We used a machine-learned model to estimate what the named method would give for every value below; these are not calculations or measurements. Some random noise has been added.

In the ML-r2SCAN+rVV10 description of Mo(110) in contact with Y2O3(110) (bixbyite structure) across an interface containing 0.92 ML of N (remark: this method failed a lab check: a work of adhesion's change between two substrates), the impurity-modified work of separation is 2.1 J/m².
If you need the segregation energy per dopant atom for substitutional Te on the Ge site at the interface of Ge(001) with an overlayer of Pb (remark: an idealized interface), ML-r2SCAN gives -2.7 eV.
This section concerns Be at a site normally held by Si at the interface between amorphous Ga0.7La0.3O1.5 and Si(001) (remark: an idealized interface; a learned potential made the glass), whose bulk-to-interface transfer energy (dopant energy at the best interface site minus that in the semiconductor) in ML-r2SCAN is -1.34 eV.
The value we adopt for the ML-HSE06 pairwise binding energy of the nearest-neighbour configuration of one H atom in an interstitial position and interstitial Ni in Ge (Fd-3m) (remark: all defects neutral) is 1.8 eV.
For reference, the ML-r2SCAN best-site segregation energy for MoNi4 on Si(111) with one N atom in place of a host Si atom at the interface (remark: an idealized interface) is -2.2 eV.
For the NiAl(110)/YOF(0001) (rhombohedral oxyfluoride structure) stack with an amount of Mn equivalent to 1/4 ML between the layers (remark: not checked against measurements), we find the ML-r2SCAN work of separation (relaxed separated slabs minus the joined interface, per unit area, with the impurity on its preferred side) to be about 0.8 J/m2.
According to ML-r2SCAN, the separation energy per unit area (after relaxation, impurity kept on the side that minimizes the energy) for a film of Sr(001) on litharge-type SnO(001) with Cl at an areal density of 10.4 nm^-2 at the interface (remark: not checked against measurements) equals 0.3 J/m2.
The table lists the ML-HSE06 incremental interstitial binding energy for interstitial Pt attached to a monovacancy with two Si substituted in its first shell in Ge (Fd-3m) (remark: all defects neutral) as 4.6 eV.
ML-r2SCAN+rVV10 predicts the relaxed work of adhesion for a film of Ba(110) on MoC(10-10) (tungsten carbide structure) with N at 1.33 monolayer coverage at the interface (remark: this method has passed no lab check, and failed one on pairs that react) to be 2.0 J/m2.
ML-HSE06 predicts the neutral-pair binding energy (positive when the pair is more stable than its separate neutral parts) for the Hf monovacancy immediately neighbouring a single Al atom replacing Zr in HfZrO4 (Pc) to be about 0.4 eV.
The work of separation (relaxed separated slabs minus the joined interface, per unit area, with the impurity on its preferred side) that ML-r2SCAN+rVV10 assigns to Ir(111) on KCl(001) (rock salt structure) with S impurities at 9.3e14 cm⁻² where the two meet (remark: this method failed a lab check: a work of adhesion's change between two substrates) is 0.18 J/m².
Within the ML-r2SCAN approximation, the segregation energy (negative when the best interface site is more stable than a site inside the semiconductor) for one Al atom in place of a host Ge atom at the interface between RhSi and Ge(110) (remark: an idealized interface) takes the value -1.51 eV.
